- Sc15Sb5C3N2 (No. 28): ML-r²SCAN reflectance (450 nm) 36.2 %
- CrSeLiSi (No. 216): ML-r²SCAN reflectance (450 nm) 31.4 %
- Co3PdPt2Zn2Sb (No. 38): ML-r²SCAN reflectance (450 nm) 53.5 %
- RaAc5Sb2Te4 (P4/mmm): ML-r2SCAN+rVV10 reflectance (450 nm) 27.6 %
- Sr12Ag6Rh (No. 204): ML-r²SCAN reflectance (450 nm) 54.7 %
- LaMgRhIn3 (No. 51): ML-r²SCAN reflectance (450 nm) 53.6 %
- La3Ni4Te4 (No. 71): ML-r²SCAN reflectance (450 nm) 36.0 %
- Cu5Zr2As (I4/mcm): ML-r²SCAN reflectance (450 nm) 47.3 %
- BaPdAuSn (No. 33): ML-r²SCAN reflectance (450 nm) 40.0 %
- Hf2TePd3 (P4/mmm): ML-r²SCAN reflectance (450 nm) 39.8 %
- La5Zn2Ti5 (No. 12): ML-r²SCAN reflectance (450 nm) 60.6 %
- MgTiCuSn (No. 99): ML-r²SCAN reflectance (450 nm) 52.5 %
- CuNi3Ge4Pd4Rh4 (No. 216): ML-r²SCAN reflectance (450 nm) 49.5 %
- Y3Re7Si4 (No. 81): ML-r²SCAN reflectance (450 nm) 50.2 %
- La2PdCu3Au4 (No. 115): ML-r²SCAN reflectance (450 nm) 47.7 %
- La2Zn3AuPt4 (P-4m2): ML-r²SCAN reflectance (450 nm) 46.9 %
- Ti2Ru5Pt (Pbam): ML-r²SCAN reflectance (450 nm) 67.1 %
- Pd2Ag4Au3 (C2/m): ML-r²SCAN reflectance (450 nm) 51.5 %
- LaTi2ZnAg2 (No. 146): ML-r²SCAN reflectance (450 nm) 52.9 %
- Ca2Pd4InAl (No. 164): ML-r²SCAN reflectance (450 nm) 43.0 %
- Pd7Se2 (P21/c): ML-r2SCAN+rVV10 reflectance (450 nm) 48.9 %
- Nb3Fe2Ir3 (P4/nmm): ML-r²SCAN reflectance (450 nm) 57.1 %
- IrPtSb4 (No. 14): ML-r²SCAN reflectance (450 nm) 55.0 %
- La2Zn3 (No. 63): ML-r²SCAN reflectance (450 nm) 59.8 %
- Ni2RuPd (No. 119): ML-r²SCAN reflectance (450 nm) 73.7 %
- La4P3 (No. 220): ML-r2SCAN+rVV10 reflectance (450 nm) 32.1 %
- Hf2Rh9Cu (No. 123): ML-r²SCAN reflectance (450 nm) 56.5 %
- HfZr2Ni (No. 160): ML-r²SCAN reflectance (450 nm) 53.9 %
- Sn6ZnGa2 (No. 166): ML-r²SCAN reflectance (450 nm) 73.2 %
- Ir3YTe4 (No. 65): ML-r2SCAN+rVV10 reflectance (450 nm) 42.6 %
- Ti4N2PMg (No. 187): ML-r²SCAN reflectance (450 nm) 48.9 %
- NbPd9Bi2 (No. 123): ML-r²SCAN reflectance (450 nm) 60.0 %